Surrogate-model predictions

Compound; Space group; Case; Method; Remark; Transition level (7+/5+) above E_v [eV]
monoclinic HfO2; #14; P_O–W_Hf center; estimated hybrid DFT (HSE06); shallow levels aren't counted; 1.52